Estimated by a model fitted to DFT

- wurtzite ZnO, one La atom in place of a host Zn atom in the first coordination shell of a single N atom replacing O: surrogate HSE06 binding energy (attraction positive) for La_Zn(+1) + N_O(0) → La_Zn–N_O(+1) 0.16 eV
- ceria (CeO2) (space group Fm-3m), W on the Ce sublattice immediately neighbouring one Fe atom in an interstitial position: ML-estimated HSE06 binding energy associated with W_Ce(+2) + Fe_i(+1) → W_Ce–Fe_i(+3) 0.35 eV
- zinc-blende SiC, Sn replacing a C atom next to the C vacancy: estimated HSE06 equilibrium binding energy at the conduction band's bottom 2.36 eV
- monoclinic HfO2, substitutional N on the O sublattice paired with N replacing an O atom: ML-predicted HSE06 (remark: shallow levels aren't counted) +4/+3 ionization level above the VBM 1.28 eV